Estimated by a model fitted to DFT

CsCl-type TmTl (110) on top of trigonal SiO2 (10-10) / surrogate r²SCAN+rVV10 (remark: this method failed a lab check: work of separation) / work of separation: 2.98 J/m²
tetragonal Mo5Si3 (100) on top of rock-salt TmN (100) / surrogate r²SCAN+rVV10 (remark: this method failed a lab check: work of separation) / work of separation: 2.9 J/m²
fcc Al (100) on top of orthorhombic BaH2 (011) / surrogate r²SCAN+rVV10 (remark: this method failed a lab check: work of separation) / work of separation: 0.94 J/m²
P63/mmc Hf2S(0001) on Fm-3m Al(110) / surrogate r²SCAN+rVV10 / work of separation: 3.32 J/m²